Estimated by a model fitted to DFT

| Compound | Method | Remark | Work of separation [J/m2] |
|---|---|---|---|
| C2/c LiTa3O8(110) on Fm-3m Rb2PbCl6(110) | ML-estimated r2SCAN+rVV10 | - | 0.3 |
| cubic KHgF3(100) grown on cubic Gd2Ti2O7(100) | ML-estimated r2SCAN+rVV10 | - | 1.5 |
| I4/m Ti4O5(101) on Pm-3m RuAl(110) | ML-estimated r2SCAN+rVV10 | - | 4.2 |
| cubic NdTe(100) grown on monoclinic TiO(20-1) | ML-estimated r2SCAN+rVV10 | - | 1.3 |
| tetragonal SrO2(001) grown on cubic C(110) | ML-estimated r2SCAN+rVV10 | - | 0.5 |
| P-6m2 ZrTe(10-10) on Pm-3m VRh3(100) | ML-estimated r2SCAN+rVV10 | - | 2.3 |
| W(110) (Pm-3n) grown on hexagonal LaGa2(10-11) | ML-estimated r2SCAN+rVV10 | - | 3.3 |
| Fm-3m Pb(100) on P63/mmc Mg(10-10) | ML-estimated r2SCAN+rVV10 | - | 1.1 |
| hexagonal LaCu2(0001) grown on tetragonal Nb5Te4(100) | ML-estimated r2SCAN+rVV10 | - | 1.1 |
| orthorhombic TiB(101) grown on cubic ZrMo2(100) | ML-estimated r2SCAN+rVV10 | - | 4.5 |
| Fd-3m Bi2Ir2O7(100) on P42/mnm IrO2(110) | ML-estimated r2SCAN+rVV10 | - | 1.8 |
| hexagonal Tc(10-11) grown on tetragonal BaS3(101) | ML-estimated r2SCAN+rVV10 | this method failed a lab check: work of separation | 3.2 |
| cubic CoSi2(110) grown on trigonal MgO2H2(0001) | ML-estimated r2SCAN+rVV10 | this method failed a lab check: work of separation | 0.4 |
| P-4m2 CdZnTe2(001) [zincblende (100)] on Fm-3m SnTe(110) | ML-estimated r2SCAN+rVV10 | - | 0.5 |
| tetragonal NbP(101) grown on TaN(10-10) (P-6m2) | ML-estimated r2SCAN+rVV10 | - | 1.6 |
| orthorhombic Ga(100) grown on SiO2(110) (I-42d) | ML-estimated r2SCAN+rVV10 | this method failed a lab check: work of separation | 1.1 |